Estimates for ideal, clean interfaces

ML-estimated r2SCAN+rVV10 gives Pm-3m ThTe(111) on Pm-3m ScPd3(100) a work of separation of 3.38 J/m². ML-estimated r2SCAN+rVV10 gives orthorhombic Ag₃Sn(100) on top of cubic LaH₂(110) a work of separation of 1.37 J/m². ML-estimated r2SCAN+rVV10 predicts that hexagonal Hf(10-10) on top of NaCl-type HgPo(110) has a work of separation of 2.79 J/m². ML-estimated r2SCAN+rVV10 predicts that full-Heusler Co₂MnSn(100) on top of face-centered cubic Au(111) has a work of separation of 3.12 J/m². ML-estimated r2SCAN+rVV10 predicts that monoclinic Ni₃Sn₄(001) on top of orthorhombic NiSi(111) has a work of separation of 2.8 J/m². ML-estimated r2SCAN+rVV10 gives body-centered cubic Na(100) on top of orthorhombic Bi₂TeO₅(100) (remark: this method failed a lab check: work of separation) a work of separation of 0.66 J/m². ML-estimated r2SCAN+rVV10 predicts that face-centered cubic Pt(100) on top of hexagonal CuS(0001) has a work of separation of 2.63 J/m². ML-estimated r2SCAN+rVV10 gives cubic TaN(100) on top of hexagonal LiO(0001) (remark: this method failed a lab check: work of separation) a work of separation of 2.06 J/m². ML-estimated r2SCAN+rVV10 gives hexagonal NbSi₂(0001) on top of trigonal HfTe₂(0001) a work of separation of 0.95 J/m². ML-estimated r2SCAN+rVV10 predicts that Ni(001) deposited on Si-ended A15-type Mo₃Si(110) (remark: this method has passed no lab check, and failed one on pairs that react) has a work of separation of 4.26 J/m². ML-estimated r2SCAN+rVV10 predicts that Pb(111) deposited on SiO₂(111) (α-cristobalite type) (remark: this method failed a lab check: a work of adhesion's change between two substrates) has a work of separation of 0.4 J/m². ML-estimated r2SCAN+rVV10 gives Pb(001) deposited on Ca-ended orthorhombic perovskite-type CaZrO₃(010) (remark: this method failed a lab check: a work of adhesion's change between two substrates) a work of separation of 0.55 J/m².